MgHg3Te4 (P-43m), Li on Hg's site, in the growth that favours it most / ML-r2SCAN+rVV10 with HSE06 band edges (remark: further charges may be stable) / formation energy with Fermi level at valence band top (charge -1) 0.73 eV
Na2CaMo6Se8 (P1), Mo on Na's site, in the growth that favours it most / ML-r2SCAN with HSE06 band edges (remark: further charges may be stable) / formation energy with Fermi level at valence band top (charge -1) 3.51 eV